{"compound": "CdHgSO", "space_group": "#165", "system": "v(S)", "method": "ML-r2SCAN with HSE06 band edges", "remark": "further charges may be stable", "(1+/0) donor level above the valence band [eV]": 0.9}